Estimated by a model fitted to DFT

Compound, Space group, Case, Functional, Result
4H-SiC, -, interstitial Na atom and the V_C defect side by side, estimated HSE06, binding energy with the Fermi level at the valence band's top -0.33 eV
zinc-blende InP, F-43m, single Cd atom replacing In in the first coordination shell of Zr at a site normally held by In, surrogate HSE06, "binding energy, neutral complex from neutral partners 1.67 eV"